Machine-learning estimates, not calculations

According to ML-predicted r2SCAN, interstitial P carrying total charge +5 in SiO2 (α-quartz) has a rate-limiting migration barrier of 1.97 eV.